Task: estimate the ML-r2SCAN meta-GGA result for the dilute limit of As doping in Sn (tin) in I41/amd.
Answer: solution enthalpy referenced to the pure solute element 0.23 eV

Q: What does ML-r²SCAN+rVV10 with HSE06 band edges give for a vacant Mg site (Va_{Mg}) in CuMgScTe3 in P21/m (remark: further charges may be stable)?
A: The charge-state transition level (0/-) referenced to the VBM is 0.00 eV.

Q: What does ML-r2SCAN meta-GGA give for the Ti(Sn) alloy at 900 K?
A: The Gibbs free energy of grain boundary segregation is -0.23 eV.

Task: estimate the ML-r²SCAN+rVV10 result for amorphous ZnO-La2O3 (molar ratio 88.9:11.1) (remark: a learned potential made the glass).
Answer: ΔEf -2.03 eV/atom